{"formula": "tetragonal InZn2AlBa", "sg": "P4/mmm", "xc": "ML-r²SCAN", "states at the Fermi level [per eV per atom]": 0.390}